Surrogate-model predictions

crystal	theory	remark	work of separation [J/m²]
Nb₄N₅(100) covered by NbAs₂(201̄)	ML-estimated r2SCAN+rVV10	-	1.79
Mo(110) coating on rutile-structured ZnF₂(110)	ML-estimated r2SCAN+rVV10	this method failed a lab check: a work of adhesion's change between two substrates	1.04
SiC(110) [F4̄3m] covered by MoP(101̄0)	ML-estimated r2SCAN+rVV10	this method failed a lab check: work of separation	2.79
Rh(001) on LaAlO3(11−20) (rhombohedral perovskite structure)	ML-estimated r2SCAN+rVV10	this method failed a lab check: a work of adhesion's change between two substrates	1.73
Pnma PtSi(101) on P-62m CaAgAs(10-10)	ML-estimated r2SCAN+rVV10	this method failed a lab check: work of separation	2.06
I4/m Nb5Se4(100) on P63/mmc Re(10-10)	ML-estimated r2SCAN+rVV10	-	2
Hf₂Si(101) covered by YAg(100)	ML-estimated r2SCAN+rVV10	-	2.81
F-43m GaAs(111)A on P-3m1 BaMg2As2(0001)	ML-estimated r2SCAN+rVV10	-	0.95
Hf₃Ge(100) covered by CuAl(101̄)	ML-estimated r2SCAN+rVV10	-	3.53
Sn(110) covered by NbTe₄(111)	ML-estimated r2SCAN+rVV10	-	0.73
FeNi₃(110) covered by AuSn(101̄1)	ML-estimated r2SCAN+rVV10	-	3.09
BaPbO₃(121) covered by V(110)	ML-estimated r2SCAN+rVV10	this method failed a lab check: work of separation	5.29